Estimates, from a fitted model

Table 1. Selected properties of BaSmNi7. ML-estimated elastic modulus: 118 GPa
Table 1. Selected properties of Ti0.45W0.55C. ML-estimated elastic modulus: 528 GPa
Table 1. Selected properties of Ti2AlC0.2N0.8. ML-estimated elastic modulus: 288 GPa
Table 1. Selected properties of Mg3AlN (Pm-3m). ML-estimated elastic modulus: 119 GPa
Table 1. Selected properties of RhSbSe. ML-estimated elastic modulus: 181 GPa